Estimates for ideal, clean interfaces

TiN(100) on YPt3(110)
functional: estimated r2SCAN+rVV10
work of separation W_sep: 2.8 J m⁻²

RuAl(111) on YAg(110)
functional: estimated r2SCAN+rVV10
work of separation W_sep: 4 J m⁻²

TiAl(101) coating on SrF2(111) (fluorite structure)
functional: estimated r2SCAN+rVV10
remark: this method failed a lab check: a work of adhesion's change between two substrates
work of separation W_sep: 0.5 J m⁻²

TiAl3(112) on Zr2Si(101)
functional: estimated r2SCAN+rVV10
work of separation W_sep: 3 J m⁻²

MgPd(100) on Sb2S3(100)
functional: estimated r2SCAN+rVV10
remark: this method failed a lab check: work of separation
work of separation W_sep: 1.5 J m⁻²

CdO(100) on BaSiO3(001)
functional: estimated r2SCAN+rVV10
work of separation W_sep: 0.7 J m⁻²

Zr2InN(0001) on SrCuAs(10-10)
functional: estimated r2SCAN+rVV10
remark: this method failed a lab check: work of separation
work of separation W_sep: 2 J m⁻²

TaAs2(20-1) on Zr3Al3C5(0001)
functional: estimated r2SCAN+rVV10
work of separation W_sep: 2.5 J m⁻²